Surrogate-model predictions

compound; symmetry; system; functional; remark; result
baddeleyite-type HfO2; -; nearest-neighbor pair of a Sc atom occupying a Hf site and Be substituting for Hf; ML-HSE06; shallow levels aren't counted; location of ε(0/-1) above the valence band edge 1.04 eV
alpha-Al2O3; R-3c; Mn_Al substitutional defect directly beside W on the Al sublattice; ML-HSE06; shallow levels aren't counted; position of the +1/0 level above the VBM 3.74 eV
baddeleyite (ZrO2); -; Ta substituting for Zr in the first coordination shell of the P-on-O substitution; ML-predicted HSE06; shallow levels aren't counted; thermodynamic +4/+3 level above the valence band 2.25 eV